RbAgMoS4 [I-4], (110) surface by ML-r²SCAN+rVV10 => surface formation energy 0.28 J m-2
Pa₂InC [No. 194], (101̄1)-oriented surface by ML-r2SCAN meta-GGA => surface formation energy 1.29 J m-2
W₂Mo₂OH₂ [No. 55], (100)-oriented surface by ML-r2SCAN meta-GGA => surface formation energy 1.87 J m-2
NbGa2 [Fddd], (311) surface by ML-r2SCAN meta-GGA => surface formation energy 1.52 J m-2
NaPTe [No. 194], (112̄3)-oriented surface by ML-r²SCAN+rVV10 => surface formation energy 0.28 J m-2
NaBe₄P₃ [No. 215], (110)-oriented surface by ML-r2SCAN meta-GGA => surface formation energy 0.53 J m-2
Sr₆InGa₂ [No. 71], (011)-oriented surface by ML-r2SCAN meta-GGA => surface formation energy 0.52 J m-2
BaPb₉W₁₀O₄₀ [No. 82], (100)-oriented surface by ML-r2SCAN meta-GGA => surface formation energy 0.40 J m-2
CaIr₄ZnP₂ [No. 12], (103̄)-oriented surface by ML-r2SCAN meta-GGA => surface formation energy 1.43 J m-2
SiSn6 [Cmcm], (113) surface by ML-r²SCAN+rVV10 => surface formation energy 0.72 J m-2
Na₂Cu₂(P₂O₇)F₂ [No. 15], (201)-oriented surface by ML-r2SCAN meta-GGA => surface formation energy 0.47 J m-2
Be2Sr3P3H [P63cm], (11-20) surface by ML-r2SCAN meta-GGA => surface formation energy 0.81 J m-2
BaBe₃O₄ [No. 182], (0001)-oriented surface by ML-r2SCAN meta-GGA => surface formation energy 1.04 J m-2
SrLaGaTiO₆ [No. 129], (102)-oriented surface by ML-r2SCAN meta-GGA => surface formation energy 1.34 J m-2
ScPdSn [No. 190], (101̄1)-oriented surface by ML-r2SCAN meta-GGA => surface formation energy 1.26 J m-2
Ba₅Si₈O₂₁ [No. 9], (133̄)-oriented surface by ML-r2SCAN meta-GGA => surface formation energy 0.99 J m-2